Estimates for ideal, clean interfaces

## InSbS3(001) with a MoSi2(110) overlayer
surrogate r2SCAN+rVV10 results
remark: this method failed a lab check: work of separation
W_sep: 0.89 J m⁻²

## P4mm BaTiO3(100) on F-43m CdTe(100)
surrogate r2SCAN+rVV10 results
W_sep: 0.58 J m⁻²

## Ag(111) with a LaSn3(100) overlayer
surrogate r2SCAN+rVV10 results
W_sep: 1.63 J m⁻²

## F-43m BeS(111)A on Pnma CaH2(001)
surrogate r2SCAN+rVV10 results
W_sep: 1.32 J m⁻²

## Zr2Ni(110) with an Ir(111) overlayer
surrogate r2SCAN+rVV10 results
W_sep: 6 J m⁻²

## Ta2Te3(20-1) with a PrH2(111) overlayer
surrogate r2SCAN+rVV10 results
W_sep: 0.99 J m⁻²

## LaTaO4(001) with a MgPd(110) overlayer
surrogate r2SCAN+rVV10 results
remark: this method failed a lab check: work of separation
W_sep: 1.15 J m⁻²

## K3Sb(0001) with a Ba2TiSi2O8(110) overlayer
surrogate r2SCAN+rVV10 results
W_sep: 1.08 J m⁻²

## SnO2(101) with a NbSb2(10-1) overlayer
surrogate r2SCAN+rVV10 results
remark: this method failed a lab check: work of separation
W_sep: 1.27 J m⁻²

## BP(110) with a fcc Co(111) overlayer
surrogate r2SCAN+rVV10 results
remark: this method failed a lab check: work of separation
W_sep: 3.05 J m⁻²

## La3TaO7(001) with a NiSi2(110) overlayer
surrogate r2SCAN+rVV10 results
remark: this method failed a lab check: work of separation
W_sep: 1.27 J m⁻²

## SmSF(001) with an AgBr(100) overlayer
surrogate r2SCAN+rVV10 results
W_sep: 0.85 J m⁻²

## NiSi3P4(100) with a Ta5N6(10-10) overlayer
surrogate r2SCAN+rVV10 results
remark: this method failed a lab check: work of separation
W_sep: 2.55 J m⁻²

## Au(111) with a Pd7Se4(100) overlayer
surrogate r2SCAN+rVV10 results
W_sep: 1.88 J m⁻²

## P-31m Ta2N(10-10) on P63/m Ti3Se4(10-10)
surrogate r2SCAN+rVV10 results
W_sep: 2.01 J m⁻²

## YB12(100) with a Re(0001) overlayer
surrogate r2SCAN+rVV10 results
W_sep: 4.78 J m⁻²

## YB2(10-11) with a Nb3Si2(100) overlayer
surrogate r2SCAN+rVV10 results
W_sep: 3.21 J m⁻²

## Pm-3m SmRh(110) on P4/mbm Nb3B2(100)
surrogate r2SCAN+rVV10 results
W_sep: 3.54 J m⁻²

## NaTmS2(10-14) with a tetragonal MoO2(001) overlayer
surrogate r2SCAN+rVV10 results
remark: this method failed a lab check: work of separation
W_sep: 1.13 J m⁻²

## MgF2(100) with a TiB(101) overlayer
surrogate r2SCAN+rVV10 results
remark: this method failed a lab check: work of separation
W_sep: 1 J m⁻²

## Ca4P2O(001) with a ZrS2(0001) overlayer
surrogate r2SCAN+rVV10 results
W_sep: 0.6 J m⁻²

## InN(11-20) with a ThRh3(110) overlayer
surrogate r2SCAN+rVV10 results
remark: this method failed a lab check: work of separation
W_sep: 2.78 J m⁻²

## TlF(100) with a FeSn(20-21) overlayer
surrogate r2SCAN+rVV10 results
remark: this method failed a lab check: work of separation
W_sep: 0.34 J m⁻²

## Ti2GaN(0001) with an YNi2(110) overlayer
surrogate r2SCAN+rVV10 results
W_sep: 4.35 J m⁻²